Estimates, from a fitted model

# ML-estimated static permittivity
Na₃LuV₂O₈ | 9
Ba0.71Ca0.29ZrO3 | 50
NiBPO5 | 6.6
AlFeSe₃ | 11
Ba₆Er₄Zr₃Te₁₂S₆ | 26
Ag3NO3 | 10
Ba₂YbNbNd₀.₀₁₄₄Ce₀.₀₀₃₆O₆.₀₃₆ | 35
SrSi3SnO9 | 7.3
Mg3AlAsW2O13 | 10
La₃Ta₃Cd₂SeS₁₃ | 25
Li2MgGeO4 | 6.6
ErBrO | 12
Bi₂Si₀.₄₅Ge₀.₅₅O₅ [Cmc2₁, no. 36] | 37
BeAlTeO4(OH) | 9
Ba₀.₀₆Sr₀.₉₄TiO₃ | 400
Nd₃.₉₄Ni₃B₀.₀₆O₈ | 22
Ba₂MgSeO₆ | 12
Ca₄GdBi₃O₁₀ | 19
KSr₆SbMo₃O₁₅ | 15
DyTiNbO₆ | 27
Co₂.₇₅Ni₀.₂₅O₄ | 11
V₂NiPbS₇ | 20
DyHfPO₆ | 12
Ca4ZrCu2Ge4O16 | 15